Surrogate-model predictions

| Crystal | Method | Work of separation [J m⁻²] |
|---|---|---|
| Pb<sub>2</sub>ZrTiO<sub>6</sub> (100) [perovskite (110)]/NaBr (110) interface | estimated r2SCAN+rVV10 | 0.8 |
| Zr<sub>3</sub>AlN (021)/PdAs<sub>2</sub> (100) interface | estimated r2SCAN+rVV10 | 3.29 |
| P21212 Pd7Se4(010) on P4/mmm FePt(001) | estimated r2SCAN+rVV10 | 3.22 |
| Al (100)/CrB<sub>4</sub> (100) interface | estimated r2SCAN+rVV10 | 4.12 |